Formula, Space group, Method, Bulk modulus [GPa]
BBaCFeN3Ta9, P4/nmm, ML-r2SCAN, 171
Zn2PoTe, Pmc21, ML-r2SCAN+rVV10, 46
Sr3Tb2BeAl4Ir6, C2, ML-r2SCAN, 90
NiPdTa8, P4/mmm, ML-r2SCAN, 210
NbGe, P4/mmm, ML-r2SCAN, 165
RaCu2S2, P-3, ML-r2SCAN+rVV10, 65
lead(II) arsenate, R-3m, ML-r2SCAN, 81
CdNNa3, I4/mmm, ML-r2SCAN, 26
SiV4, P2_13, ML-r2SCAN+rVV10, 204
O6Rb2TaU, Fm-3m, ML-r2SCAN+U, 166
Sr2Sn3O8, P-1, ML-r2SCAN+U, 109
C2Ir3, R-3m, ML-r2SCAN, 351